Calculated results with some random noise added

Calculations on Hf migration by the interstitial mechanism in Si (Fd-3m) (diamond-cubic, charge 0, unpaired electrons: 2) with approximate r2SCAN (remark: If the spin changes on the way, to 0 unpaired electrons, the barrier in HSE06 could be as low as 2.17 eV) yield a hopping barrier for long-range diffusion (in all three dimensions) of 2.57 eV.